# Predictions of a model fitted to DFT for real and hypothetical materials

## cadmium sulfide (CdS) in F-43m, Cd vacancy (Va_Cd) diffusion, ion charge: 2, path: the easiest
ML-HSE06 on a learned potential's paths results
Em: 0.93 eV

## GaRh3As2 in P21/m
ML-r2SCAN+rVV10 results
E_f: -0.52 eV per atom

## Ba3V2O8(01-12) with a ScAs(100) overlayer
ML-r2SCAN+rVV10 with HSE06 band edges results
remark: this method failed a lab check
φBn: 0.98 eV

## SnMgSi2O7 in C2, Mg-on-Sn antisite defect
ML-hybrid DFT (HSE06) results
remark: further charges may be stable
(1+/0) CTL above the VBM: 0.65 eV

## AgYRaO3(011) surface in P21/m, from the bulk band edges
ML-DFT (r2SCAN) results
IP: 3.45 eV

## SZnCoO3 in P3m1
ML-hybrid DFT (HSE06) results
static dielectric constant ε0: 8.7

## V3SCl7 in Cm
ML-r2SCAN+U+rVV10 results
effective mass (holes): 8.9 m_e

## Co9La4Ge2B2 in Cm, neutral vacant La site, La-rich
ML-DFT (r2SCAN) results
formation energy: 2.21 eV

## NaCsTe in P4/nmm, N-on-Te substitution
ML-hybrid DFT (HSE06) results
remark: further charges may be stable
(0/1-) CTL above the VBM: 2.52 eV

## crystalline TaAlC2 gate electrode on a-HfSiO4, with 2 interfacial O atoms per nm²
ML-DFT (r2SCAN) results
remark: a learned potential made the glass; this method failed a lab check
EWF: 4.05 eV

## Ag2CsSe4 in I-42m, neutral vacant Ag site, Ag-rich
ML-DFT (r2SCAN) results
formation energy: 0.81 eV

## K2NdP5O15 in R3
ML-hybrid DFT (HSE06) results
remark: 4f levels left out
estimated band gap Eg: 7.34 eV